README: all listed values are machine-learned estimates of what the stated method would give and should not be cited as calculations or measurements. Some random noise has been added.

We report the ML-predicted r²SCAN+rVV10 interfacial work of separation for Pd (111) in contact with X2 oxyorthosilicate-structured Y2SiO5 (001) across an interface containing N at 11.4 atoms per nm² (remark: this method failed a lab check: a work of adhesion's change between two substrates) as 0.1 J m⁻².
The ML-predicted r²SCAN+rVV10 value of the relaxed work of separation for the TiN (001)/BaO-terminated cubic perovskite-structured BaTiO3 (001) interface after the addition of H at 8.8 atoms per nm² (remark: this method failed a lab check: a work of adhesion's change between two substrates) is 0.46 J m⁻².
In this work, the work of separation for Pd (001) in contact with O-terminated delafossite-structured PtCoO2 (0001) across an interface containing 11.0 Cl atoms per square nanometre (remark: not checked against measurements) at the ML-predicted r2SCAN level is about 0.1 J m⁻².
As for the Nb (110)/niobium monoxide-structured NbO (110) interface after the addition of a sheet density of 8.0e14 Si atoms per cm² (remark: this method has passed no lab check, and failed one on pairs that react), the relaxed work of separation (impurity left on the energetically preferred surface) with ML-predicted r²SCAN+rVV10 comes out at about 3.70 J m⁻².
For an overlayer of NiAl (110) on fluorite-structured CoSi2 (111) with 1.3e15 F atoms per square centimetre at the buried interface (remark: not checked against measurements), the relaxed film-substrate work of separation at the ML-predicted r2SCAN level of theory is 0.22 J m⁻².
The ML-predicted r2SCAN value of the relaxed separation work for Ti (0001) deposited over Al at 8.8 atoms per nm² on WC-terminated ζ-Fe2N-structured W2C (110) (remark: not checked against measurements) is 4.1 J m⁻².
In this work, the impurity-modified work of separation for zircon-structured HfSiO4 (100) coated with Cu (111), with 1.1e15 S atoms per square centimetre at the boundary (remark: this method failed a lab check: a work of adhesion's change between two substrates) at the ML-predicted r²SCAN+rVV10 level is about 0.4 J m⁻².
Note on fluorite-structured SrF2 (111) coated with Cr (110), with 1.3e15 atoms/cm² of F at the boundary (remark: this method failed a lab check: a work of adhesion's change between two substrates): interfacial work of separation (both surfaces relaxed, impurity retained by the one that binds it more strongly) with ML-predicted r²SCAN+rVV10 is 0.44 J m⁻².
ML-predicted r2SCAN puts the relaxed work of separation (impurity left on the energetically preferred surface) for FeSi-structured CoSi (001) coated with Hf (0001), with a sheet density of 1.3e15 O atoms per cm² at the boundary (remark: not checked against measurements) at 1.9 J m⁻².
At the ML-predicted r2SCAN level, the relaxed separation work for the Fe (110)-on-Co2Si-structured Ni2Si (210) interface carrying an amount of Cr equivalent to 0.36 ML (remark: not checked against measurements) is about 3.8 J m⁻².
The value we adopt for the ML-predicted r2SCAN interfacial work of separation of the CuPd (110)/anti-anatase-structured Mo2N (001) interface with 11.1 Al atoms per square nanometre (remark: not checked against measurements) is about 3.0 J m⁻².
The value we adopt for the ML-predicted r2SCAN work of separation (relaxed separated slabs minus the joined interface, per unit area, with the impurity on its preferred side) of W (110)/Ga2O3 (100) (β-gallia type) with an amount of H equivalent to 0.30 ML between film and substrate (remark: not checked against measurements) is 0.87 J m⁻².
The ML-predicted r²SCAN+rVV10 result for the separation energy per unit area (after relaxation, impurity kept on the side that minimizes the energy) of the Cr (110)/lithium niobate-structured LiTaO3 (10-10) boundary decorated with O impurities at 1.3e15 cm⁻² (remark: this method failed a lab check: a work of adhesion's change between two substrates) is about 0.5 J m⁻².
Entry for the Na (110)/TiSi2 (001) (C54 type) boundary decorated with 12.3 atoms/nm² of N (remark: this method has passed no lab check, and failed one on pairs that react): ML-predicted r²SCAN+rVV10 relaxed separation work = 1.1 J m⁻².
The relaxed film-substrate work of separation obtained with ML-predicted r2SCAN for Hf-terminated orthorhombic perovskite-structured SrHfO3 (101) coated with Rh (111), with S at a dose of 9.8e14 cm^-2 at the boundary (remark: not checked against measurements) is 0.35 J m⁻².
Evaluating the relaxed work of separation (cost per unit area of detaching the film, with the impurity on the more favourable face) for the NiAl (110)/α-MoB-structured WB (112) stack with 6.9e14 atoms/cm² of B between the layers (remark: this method has passed no lab check, and failed one on pairs that react) with ML-predicted r²SCAN+rVV10 gives 3.32 J m⁻².
The interfacial work of separation that ML-predicted r2SCAN assigns to NiAl (110) on Al-terminated 211 MAX-structured Ti2AlC (0001) with 3.4e14 H atoms per square centimetre between them (remark: not checked against measurements) is 2.11 J m⁻².
The ML-predicted r2SCAN functional places the work of separation (relaxed separated slabs minus the joined interface, per unit area, with the impurity on its preferred side) for RuAl (110)/ZrO2 (111) (baddeleyite type) with 10.1 N atoms per square nanometre between film and substrate (remark: not checked against measurements) at 0.51 J m⁻².
